Surrogate-model predictions

monoclinic Pt3Si (11-1) on cubic ZrRh3 (111) by surrogate r2SCAN+rVV10 -> work per unit area to separate the interface into two free surfaces 4.43 J/m²
kesterite Cu2ZnSnS4 (100) on rock-salt KH (100) by surrogate r2SCAN+rVV10 -> work per unit area to separate the interface into two free surfaces 0.51 J/m²
C15 HfMo2 (111) on pyrite-type PdSb2 (111) by surrogate r2SCAN+rVV10 -> work per unit area to separate the interface into two free surfaces 4.06 J/m²
C15 NdPt2 (110) on C15 HfMo2 (110) by surrogate r2SCAN+rVV10 -> work per unit area to separate the interface into two free surfaces 4.77 J/m²
orthorhombic Pd3B (001) on fcc Th (111) by surrogate r2SCAN+rVV10 -> work per unit area to separate the interface into two free surfaces 3.59 J/m²
Ce (111)/Ta2O5 (111) by surrogate r2SCAN+rVV10 (remark: this method failed a lab check: a work of adhesion's change between two substrates) -> reversible work per unit area to separate the interface into two free surfaces 2.14 J/m²
tetragonal KInTe2 (110) on cubic BaSnO3 (100) by surrogate r2SCAN+rVV10 -> work per unit area to separate the interface into two free surfaces 0.91 J/m²
Sr (001)/NaF (001) by surrogate r2SCAN+rVV10 (remark: this method failed a lab check: a work of adhesion's change between two substrates) -> reversible work per unit area to separate the interface into two free surfaces 0.26 J/m²
trigonal CaCd2As2 (10-11) on cubic BP (110) by surrogate r2SCAN+rVV10 -> work per unit area to separate the interface into two free surfaces 0.68 J/m²
cubic BeS (110) on cubic LuNiSb (110) by surrogate r2SCAN+rVV10 -> work per unit area to separate the interface into two free surfaces 0.9 J/m²
AlB2-type ThNi2 (10-10) on orthorhombic La3TaO7 (100) by surrogate r2SCAN+rVV10 (remark: this method failed a lab check: work of separation) -> work per unit area to separate the interface into two free surfaces 1.52 J/m²
hexagonal Tb (0001) on hexagonal WN (10-10) by surrogate r2SCAN+rVV10 -> work per unit area to separate the interface into two free surfaces 3.5 J/m²